| Formula | Symmetry | System | Method | γ_surf [J/m^2] |
|---|---|---|---|---|
| (111)-oriented C15b Laves phase CaMgNi4 surface | - | - | ML-DFT-r2SCAN | 1.43 |
| Ba2OsH6 (barium osmium hydride) | Fm-3m, No. 225 | (111) slab | ML-DFT-r2SCAN | 0.45 |
| Bi2Be10Te7 (bismuth beryllium telluride) | P21, No. 4 | (001) slab | ML-r2SCAN+rVV10 | 0.54 |
| (041)-oriented CsLi2BrCl2 surface | Cmcm, No. 63 | - | ML-r2SCAN+rVV10 | 0.29 |
| (01-12)-oriented Ti2SiN4 surface | R-3, No. 148 | - | ML-DFT-r2SCAN | 1.70 |
| Sc-Co-Al compound ScCoAl2 | Fm-3m, No. 225 | (111) slab | ML-r2SCAN+rVV10 | 1.74 |
| Zr3ZnGa2Ge6 (zirconium zinc gallium germanide) | I4mm, No. 107 | (110) slab | ML-DFT-r2SCAN | 1.27 |
| (010)-oriented Si3TaS8 surface | P-4m2, No. 115 | - | ML-DFT-r2SCAN | 0.07 |
| (010)-oriented C4H4CdN4O6 surface | P21/c, No. 14 | - | ML-r2SCAN+U+rVV10 | 0.30 |
| LaSc3S6 | P21/m | (122) surface | ML-r2SCAN+rVV10 | 0.83 |
| (102)-oriented CsZn2SiP3 surface | I-42m, No. 121 | - | ML-DFT-r2SCAN | 0.45 |
| ZrReSi (zirconium rhenium silicide) | P4122, No. 91 | (001) slab | ML-DFT-r2SCAN | 2.37 |
| CaPbTi2O6 (calcium lead titanium oxide) | Pmn21, No. 31 | (010) slab | ML-DFT-r2SCAN | 0.95 |
| MgBe2B2 | P-3m1 | (01-11) surface | ML-r2SCAN+rVV10 | 1.51 |
| MnS3 (manganese sulfide) | P21/m, No. 11 | (001) slab | ML-rev-vdW-DF2 | 0.19 |
| (001)-oriented CsY3RuRhH surface | I4/mmm, No. 139 | - | ML-DFT-r2SCAN | 0.06 |
| La3Mg2Ge3 | Cmcm | (111) surface | ML-DFT-r2SCAN | 0.90 |
| Dy-Cu-Ga compound DyCu2Ga3 | P6/mmm, No. 191 | (11-21) slab | ML-DFT-r2SCAN | 1.11 |
| Mn3Ir13 | R-3m | (10-11) surface | ML-DFT-r2SCAN | 2.76 |
| (100)-oriented LiGaSi3Ge6 surface | P21/c, No. 14 | - | ML-DFT-r2SCAN | 0.89 |
| Zr2TeN2 | C2/c | (510) surface | ML-DFT-PBEsol | 0.87 |
| Zn2V2O7 | C2/c | (011) surface | ML-DFT-r2SCAN | 0.63 |
| (001)-oriented AlZr2SiSe2 surface | P-4m2, No. 115 | - | ML-DFT-r2SCAN | 0.20 |
| InGa2Al2Sb5 (indium gallium aluminum antimonide) | C2, No. 5 | (10-1) slab | ML-DFT-r2SCAN | 0.57 |
| Sr-Pb-Bi compound SrPb2Bi2 | I4/mmm, No. 139 | (001) slab | ML-r2SCAN+rVV10 | 0.36 |
| N3TeO2F | Cc | (010) surface | ML-r2SCAN+rVV10 | 0.27 |
| MgScZrN3 (magnesium scandium zirconium nitride) | C2/m, No. 12 | (20-1) slab | ML-DFT-r2SCAN | 1.31 |
| (10-11)-oriented Zn24Te7WO48 surface | P3, No. 143 | - | ML-DFT-r2SCAN | 0.97 |
| MnCuSn4 | P-3m1 | (01-11) surface | ML-DFT-r2SCAN | 0.63 |
| (111)-oriented Na4Nd2YScTe8 surface | C2, No. 5 | - | ML-r2SCAN+rVV10 | 0.52 |
| Ag2Ti5O11 (silver titanium oxide) | C2/m, No. 12 | (11-1) slab | ML-r2SCAN+U+rVV10 | 0.93 |
| AgZnAlO3 | C2/m | (001) surface | ML-DFT-r2SCAN | 0.91 |